Estimates from a network trained on simulations for materials that may not exist (not calculations).

Calculations on AlO(CO3) in Ama2, No. 40 with ML-r²SCAN+rVV10 yield a rigidity modulus of 15 GPa.